Crystal  Theory  Remark  Work of separation W_sep [J/m²]
film of Sr₄P₂O (001) [I4/mmm] on GaN (110) [F4̄3m]  ML-r²SCAN+rVV10  this method failed a lab check  1.20
Fm-3m Al(111) on P6/mmm NbAu2(11-20)  ML-r²SCAN+rVV10  this method failed a lab check  3.33
P4/mbm Nb3B2(100) on Im-3m Cr(110)  ML-r²SCAN+rVV10  this method failed a lab check  4.38
film of Ba₂Nb₅O₉ (001) [P4/mmm] on Sb₂Te₃ (0001) [R3̄m]  ML-r²SCAN+rVV10  this method failed a lab check  0.79
film of NiSi₂ (111) [Fm3̄m] on TbZn (111) [Pm3̄m]  ML-r²SCAN+rVV10  this method failed a lab check  2.99
film of ThIr₅ (0001) [P6/mmm] on MgGeAs₂ (110) [I4̄2d], lattice match 2  ML-r²SCAN+rVV10  this method failed a lab check  3.28
film of Li (100) [Im3̄m] on YPt₃ (100) [Pm3̄m]  ML-r²SCAN+rVV10  this method failed a lab check  3.45
film of Zr₂Si (001) [I4/mcm] on TiGa₃ (112) [I4/mmm]  ML-r²SCAN+rVV10  this method failed a lab check  3.69
R-3c TeO3(11-20) on Immm Nb3B4(001)  ML-r²SCAN+rVV10  this method failed a lab check  5.72
film of BaSrTi₂O₆ (100) [I4mm] [perovskite (110)] on BeO (112̄0) [P6₃mc]  ML-r²SCAN+rVV10  this method failed a lab check  1.31
film of HfN (100) [Fm3̄m] on CaZn₂P₂ (0001) [P3̄m1]  ML-r²SCAN+rVV10  this method failed a lab check  1.45
film of Zr (0001) [P6₃/mmc] on HfSiO₄ (100) [I4₁/amd]  ML-r²SCAN+rVV10  this method failed a lab check  1.92
P6/mmm TaB2(0001) on P63/mmc GaSe(0001)  ML-r²SCAN+rVV10  this method failed a lab check  1.46
film of B₁₃C₂ (0001) [R3̄m] on YNbO₄ (010) [C2/c]  ML-r²SCAN+rVV10  this method failed a lab check  2.03
film of YIr₂ (111) [Fd3̄m] on MgAl₂Se₄ (0001) [R3̄m]  ML-r²SCAN+rVV10  this method failed a lab check  0.98
film of HgCdTe₂ (100) [P4̄m2] [zincblende (110)] on LuPd (111) [Pm3̄m]  ML-r²SCAN+rVV10  this method failed a lab check  1.87